Estimates from a network trained on simulations (not calculations):

[ML-r²SCAN+rVV10] film of Sr(111) on B-terminated Mo2B(001) (remark: this method failed a lab check): W_sep = 2.12 J/m^2